Estimated by a model fitted to DFT

4H-SiC, La on C's site next to a vacancy of Si | ML-HSE06 | defect-pair binding energy for La_C(0) + v_Si(-1) → La_C–v_Si(-1): 5.51 eV